## monoclinic Ca10La5Fe4Cu2Bi3 (space group P2)
ML-DFT (r2SCAN) results
spin polarisation of the current: 17 %

## tetragonal Mg2HfO4 (space group P4122), neutral missing oxygen atom
ML-DFT (r2SCAN) results
ΔM_tot per vacancy: -0.002 μ_B

## CaPdAu (space group Imma)
ML-DFT (r2SCAN) results
imaginary part of the dielectric constant due to interband transitions at 1.25 eV: 34.7

## orthorhombic AcYTe3 (space group Cmcm)
ML-r2SCAN+rVV10 results
electron density-of-states effective mass: 0.60 mₑ

## monoclinic Fe5Co2Al7 (space group C2/m)
ML-DFT (r2SCAN) results
atomization energy per atom: 4.44 eV/atom

## monoclinic GaSSe2 (space group Pm)
ML-r2SCAN + SOC results
magnitude of the conduction-band spin splitting: 6.3 meV

## Rb6Na2AcLa3Np4Se16 (space group P-4)
ML-r2SCAN+rVV10 results
electron density-of-states effective mass: 1.25 mₑ

## Ga4S3 (space group P3m1)
ML-DFT (r2SCAN) results
m_h* (∥ c): 0.65 mₑ